# Values estimated by a neural network (not first-principles results)

ML-r2SCAN+rVV10 predicts that orthorhombic Pu2PdGa in #38 has a reflectivity (650 nm) of 57 %.